Ba1 Mg1 O6 Pd1 Zr1 (P-1) by ML-r2SCAN → mean lattice thermal conductivity with one isotope of each element at 300 K by the Boltzmann equation in r2SCAN 4.0 W/(m K)
Al1 Cu1 S2 (Pna21), V_{Cu}, at the chemical potential limit most favorable to the defect by ML-r2SCAN with HSE06 band edges (remark: further charges may be stable) → formation energy with Fermi level in mid gap -0.61 eV
Mo3 O12 Y2 (Pba2), Hf_{Y}, at the chemical potential limit most favorable to the defect by ML-r2SCAN with HSE06 band edges (remark: further charges may be stable) → formation energy with Fermi level in mid gap -0.44 eV
Mo3Zr on amorphous Al2O3 by ML-r2SCAN (remark: a learned potential made the glass) → unrelaxed work of separation 2.72 J/m²
CaCd2O3 (R3m), (11-20) surface by ML-r2SCAN → ionization potential 4.96 eV
MnCr8Ag6S19 (Pm) by ML-r2SCAN → shear modulus 22.0 GPa
Cr1 Pa1 S6 Sn2 (P21/c) by ML-r2SCAN → hole mass 1.17 m_e
amorphous Ag53H30P17 at 2.216 g/cm³ by ML-r2SCAN+rVV10 (remark: a learned potential made the glass) → Young's modulus 65 GPa
glassy Si0.47Mg0.35Al0.18O1.56 by ML-r2SCAN (remark: a learned potential made the glass) → formation energy -2.96 eV/atom
Cs1 O8 Pt1 Rh3(0001) surface (P63/mmc) by ML-r2SCAN+U → work function 3.36 eV
W (Pm-3n), isolated Pd impurity by ML-r2SCAN → heat of solution from its element 0.66 eV
Cs1 S3 Se3 (P1) by ML-HSE06 → predicted band gap 2.04 eV
F6 K1 Sb1(10-11) surface (R-3) by ML-r2SCAN+rVV10 → ionization potential 9.72 eV
Al (P63/mmc), isolated Se impurity by ML-r2SCAN → heat of solution from its element 0.98 eV
Ni8 Sc3 Zn1 (I4/mmm) by ML-r2SCAN → bulk modulus 156 GPa
junction between Ge0.53125Si0.46875 and In0.3125Al0.6875As0.5625Sb0.4375, coherently strained to (001)-oriented AlP by ML-HSE06 + spin-orbit coupling (remark: this method failed a lab check) → electron barrier from the first layer into the second -0.22 eV